Properties predicted by machine learning for possibly hypothetical materials.

| Crystal | Method | Work per unit area to rigidly separate the interface [J m-2] |
|---|---|---|
| 1L HfSe2 in contact with 1T-TaS2 | ML-r²SCAN+rVV10 | 0.27 |